Estimated by a model fitted to DFT

## TiGa3(001)/tetragonal YSi2(101) stack
estimated r2SCAN+rVV10 results
work of separation: 2.28 J/m²

## LiPb(01-12)/Ti2AlC(0001) stack
estimated r2SCAN+rVV10 results
work of separation: 2.46 J/m²